Estimated by a model fitted to DFT

- BaTe2(112)/CdO(100) interface: estimated r²SCAN+rVV10 work of separation 0.8 J/m^2
- Hf3Te2(001)/BaGeF6(10-10) interface: estimated r²SCAN+rVV10 (remark: this method failed a lab check: work of separation) work of separation 0.2 J/m^2
- Fm-3m SrSe(100) on Pm-3m CsCl(110): estimated r²SCAN+rVV10 work of separation 0.3 J/m^2
- P-3m1 TiTe2(0001) on R3m Ga3PO7(11-20): estimated r²SCAN+rVV10 (remark: this method failed a lab check: work of separation) work of separation 0.3 J/m^2
- Ru(10-10)/CdP2(100) interface: estimated r²SCAN+rVV10 (remark: this method failed a lab check: work of separation) work of separation 2.6 J/m^2
- Ti(0001) on ZrO2(101) (tetragonal zirconia structure): estimated r²SCAN+rVV10 (remark: this method failed a lab check: a work of adhesion's change between two substrates) work of separation 2.9 J/m^2
- Ti2AlC(0001)/KErTe2(10-14) interface: estimated r²SCAN+rVV10 (remark: this method failed a lab check: work of separation) work of separation 1.7 J/m^2
- LaRh2(111)/NiAl(111) interface: estimated r²SCAN+rVV10 work of separation 3.3 J/m^2
- Fm-3m Al(111) on I4/mmm Cs2HgO2(001): estimated r²SCAN+rVV10 (remark: this method failed a lab check: work of separation) work of separation 0.4 J/m^2
- Pm-3n Mo3Ga(100) on P42/nmc HfO2(001): estimated r²SCAN+rVV10 (remark: this method failed a lab check: work of separation) work of separation 1.9 J/m^2
- cubic La(100)/K3Bi(0001) interface: estimated r²SCAN+rVV10 (remark: this method failed a lab check: work of separation) work of separation 0.5 J/m^2
- Pm-3m VTc(100) on P4/mmm FePt(101): estimated r²SCAN+rVV10 work of separation 4.7 J/m^2